compound, functional, remark, formation energy per atom (E_form) [eV per atom]
amorphous Si0.7Ta0.3O2.15, ML-r2SCAN+rVV10, a learned potential made the glass, -2.98
amorphous Te0.32Se0.31Sb0.2Ge0.17, ML-r2SCAN+rVV10, a learned potential made the glass, -0.08
Sn0.68Nb0.26Zr0.06 glass, ML-r²SCAN, a learned potential made the glass, 0.11
"amorphous SiH (atomic ratio Si:H = 95:5, 2.195 g/cm3)", ML-r2SCAN+rVV10, a learned potential made the glass, 0.27